# ML estimates for materials that may not exist (not simulated directly)

compound & method & ΔG$_{seg}$ (bulk → GB) [eV] \\
\hline
Al with Te in solid solution (900 K) & ML-DFT (r2SCAN) & -1.07 \\
Pt with Mg in solid solution (750 K) & ML-DFT (r2SCAN) & 0.05 \\
Cu with P in solid solution (550 K) & ML-DFT (r2SCAN) & -0.87 \\
Au with Ba in solid solution (450 K) & ML-DFT (r2SCAN) & -1.69 \\
N in Pt at 500 K & ML-DFT (r2SCAN) & -0.40 \\
Al with Se in solid solution (900 K) & ML-DFT (r2SCAN) & -0.87 \\
K in Ag at 800 K & ML-DFT (r2SCAN) & -0.79 \\
Cu with Cr in solid solution (900 K) & ML-DFT (r2SCAN) & -0.30 \\
Cd in Mo at 450 K & ML-DFT (r2SCAN) & -1.03 \\
Mo with Rh in solid solution (650 K) & ML-DFT (r2SCAN) & -1.24 \\
Cu with H in solid solution (800 K) & ML-DFT (r2SCAN) & -0.20 \\
Ir with Ga in solid solution (700 K) & ML-DFT (r2SCAN) & -0.42 \\
Ta with F in solid solution (400 K) & ML-DFT (r2SCAN) & -1.49 \\
Pt with La in solid solution (600 K) & ML-DFT (r2SCAN) & -1.40 \\
Pt with Al in solid solution (450 K) & ML-DFT (r2SCAN) & -0.04 \\
Ag with Mg in solid solution (900 K) & ML-DFT (r2SCAN) & -0.13 \\
As in W at 800 K & ML-DFT (r2SCAN) & -1.83 \\
F in Co at 500 K & ML-DFT (r2SCAN) & -1.31 \\
Pt with Re in solid solution (800 K) & ML-DFT (r2SCAN) & 0.00 \\
Pd with Ba in solid solution (400 K) & ML-DFT (r2SCAN) & -1.51 \\
Mo with Y in solid solution (400 K) & ML-DFT (r2SCAN) & -1.46 \\
Sc in Co at 550 K & ML-DFT (r2SCAN) & -0.81 \\
Cu with Ca in solid solution (500 K) & ML-DFT (r2SCAN) & -1.39 \\
Ir with Y in solid solution (600 K) & ML-DFT (r2SCAN) & -1.48 \\
N in Ni at 550 K & ML-DFT (r2SCAN) & -0.87 \\
Ir with B in solid solution (600 K) & ML-DFT (r2SCAN) & -1.67 \\
Ni with In in solid solution (700 K) & ML-DFT (r2SCAN) & -0.73 \\
K solute in hcp Co at 650 K & ML-DFT (r2SCAN) & -1.74 \\
Ru with Ca in solid solution (700 K) & ML-DFT (r2SCAN) & -1.14 \\
Al with Ta in solid solution (850 K) & ML-DFT (r2SCAN) & -0.31 \\
Pt with P in solid solution (450 K) & ML-DFT (r2SCAN) & -1.48 \\
Ru with Co in solid solution (550 K) & ML-DFT (r2SCAN) & -0.33 \\